Cu3Ga2O16P4 (P21/c, no. 14) by ML-r²SCAN → lattice vibrational free energy at 50 K 90 meV/atom
Mg4Pd2Ti3 (P-3m1) by ML-r²SCAN → imaginary part of the dielectric function at 633 nm 22